Ag2ZnWS4 (I-4)
functional: ML-HSE06
high-frequency dielectric constant: 7.07

SrMgNiF6 (P-31c)
functional: ML-HSE06
high-frequency dielectric constant: 2.03

LiAlSeO4·H2O (Pna21)
functional: ML-r2SCAN
high-frequency dielectric constant: 2.75

Cs2Al2TiTeO9 (P21/m)
functional: ML-HSE06
high-frequency dielectric constant: 2.96

RaBr2 (P21/c)
functional: ML-r2SCAN+rVV10 and HSE06
high-frequency dielectric constant: 3.24

Y3NbO7 (P-1)
functional: ML-HSE06
high-frequency dielectric constant: 4.20

Ga2MgO4 (C2/m)
functional: ML-r2SCAN
r2SCAN electronic dielectric constant: 3.39

MgZnSe2 (P3m1)
functional: ML-r2SCAN and r2SCAN+rVV10
high-frequency dielectric constant: 5.23

Co4Nb2O9 (P-3c1)
functional: ML-r2SCAN+U and HSE06
high-frequency dielectric constant: 4.87

Bi2Fe4O9 (P21/c)
functional: ML-HSE06
high-frequency dielectric constant: 5.10

Na3AsO3S (R3c)
functional: ML-r2SCAN and HSE06
high-frequency dielectric constant: 2.70

Zn2Bi3CrO8 (R-3m)
functional: ML-HSE06, on the structure from r2SCAN+U
high-frequency dielectric constant: 5.18

Li2PbGeO4 (Pmn21)
functional: ML-r2SCAN and HSE06
high-frequency dielectric constant: 3.73

BaTb2PdO5 (Pnma)
functional: ML-r2SCAN
r2SCAN electronic dielectric constant: 5.07

C9H10ClCuNO3P (P-1)
functional: ML-r2SCAN
r2SCAN electronic dielectric constant: 3.05

Cu7GaAl6O14 (P63/m)
functional: ML-r2SCAN
r2SCAN electronic dielectric constant: 5.06

BaTaCrO6 (P-4m2)
functional: ML-HSE06
high-frequency dielectric constant: 4.21

Rb3Eu2W2O9F3 (P21/m)
functional: ML-HSE06
high-frequency dielectric constant: 3.01

ZnScCrS4 (Imma)
functional: ML-HSEsol
high-frequency dielectric constant: 6.78

Cs2NiC2 (P-3m1)
functional: ML-r2SCAN
high-frequency dielectric constant: 6.31

PbAs2Te4 (C2/c)
functional: ML-r2SCAN
high-frequency dielectric constant: 23.0

AuAlO3 (Cmmm)
functional: ML-HSE06
high-frequency dielectric constant: 4.72

Ca2ZnWO6 (C2/m)
functional: ML-HSE06
high-frequency dielectric constant: 4.20

CdZnSnSe4 (I-4)
functional: ML-r2SCAN and r2SCAN+rVV10
high-frequency dielectric constant: 7.05

NiSeO4 (Cmcm)
functional: ML-HSE06
high-frequency dielectric constant: 3.34

Ag3VTe4 (P-43m)
functional: ML-r2SCAN
r2SCAN electronic dielectric constant: 8.1

NbV2Cu5O11 (Cm)
functional: ML-r2SCAN and HSE06
high-frequency dielectric constant: 5.41

La2Y2HfO8 (Cmc21)
functional: ML-HSE06, on the structure from PBE0
high-frequency dielectric constant (HSE06): 3.77

LiAlZn2P6S13 (I-42m)
functional: ML-HSE06
high-frequency dielectric constant: 5.03

Li2TaO3 (Pc)
functional: ML-HSE06
high-frequency dielectric constant: 5.01

Sr2CdP2 (Cmc21)
functional: ML-HSE06, on the structure from r2SCAN+rVV10
high-frequency dielectric constant (HSE06): 7.78

Ba2CaGe2O7 (P41212)
functional: ML-HSE06
high-frequency dielectric constant: 3.00